Compound & Space group & Functional & Electronic permittivity \\
\hline
Cs4KF5 & I4/m & ML-r2SCAN & 2.2 \\